crystal  symmetry  functional  enthalpy of formation [eV/atom]
tetragonal Al1 Ca2 Ni4 P3  #115  ML-DFT (r2SCAN)  -0.8
NbNi4Ag  R3m  ML-DFT (r2SCAN)  -0.1